| Formula | Space group | Case | Method | Remark | Result |
|---|---|---|---|---|---|
| Cr1 In1 S3 Si1 | Cmcm, no. 63 | - | ML-HSE06 hybrid DFT | - | predicted band-gap energy 0.4 eV |
| F7 Na3 Pb1 | Cm, no. 8 | - | ML-HSE06 hybrid DFT | - | predicted band-gap energy 4.9 eV |
| Ca1 Dy16 Hf1 S20 Se7 | Cm, no. 8 | - | ML-r²SCAN+rVV10 | - | bulk modulus 64 GPa |
| K2 Np1 Se6 Y2 | C2/m, no. 12 | titanium-on-yttrium substitution | ML-r²SCAN+rVV10 with HSE06 band edges | further charges may be stable | acceptor level (0/-) above Ev 2.1 eV |